Predictions of a model fitted to DFT (not first-principles results)

ML-HSE06 run on NaSrBS3 (Pnma), (001)-oriented surface, from the bulk band edges finished: IP = 5.1 eV
ML-r2SCAN run on CaAc3MgAlO8 (Amm2) finished: electron effective mass m* = 0.6 m0
ML-r2SCAN run on amorphous Si0.76Al0.21Y0.03O1.69N0.13 (remark: a learned potential made the glass) finished: formation energy per atom = -2.8 eV atom⁻¹
ML-r2SCAN+rVV10 run on CsTiCl3 (cesium titanium trichloride) (C2/m) finished: electron effective mass m* = 15 m0
ML-HSE06 run on AgVAsO6 (C2/c) (remark: without LO-TO splitting) finished: highest optical phonon frequency at Γ = 764 cm⁻¹
ML-r2SCAN+U run on Mg2ReB4F (R-3m) finished: estimated band gap = 0.0 eV
ML-HSE06 run on Tb6Er7OsI17 (P-3m1) (remark: 4f levels left out) finished: estimated band gap = 0.3 eV
ML-r2SCAN run on BaNb2O6 (barium metaniobate) (Pbam) finished: static dielectric constant ε_0 = 71
ML-r2SCAN run on KLiSrZnF6 (F-43m) finished: modulus of elasticity in shear = 36 GPa
ML-r2SCAN+U run on MnSnF4 (Cmc2_1) finished: modulus of elasticity in shear = 17 GPa
ML-r2SCAN+rVV10 run on Bi (bismuth) (R-3m), dilute Ta impurity finished: ΔH_sol (elemental solute reference) = 3.2 eV
ML-r2SCAN+rVV10 with HSE06 band edges run on Ga(010)/baddeleyite-structured HfO2(001) stack finished: n-type SBH = 1.5 eV